# Machine-learning estimates for real and hypothetical materials (not simulated directly)

Crystal & Functional & Remark & CBO (β-Al0.25In0.25Ga1.5O3 relative to β-Al1.5In0.5O3) [eV] \\
\hline
β-Al1.5In0.5O3/β-Al0.25In0.25Ga1.5O3 heterojunction grown on β-Al0.25Ga1.75O3(001) & an ML model of a dielectric-dependent hybrid+SOC & this method failed a lab check & -0.78 \\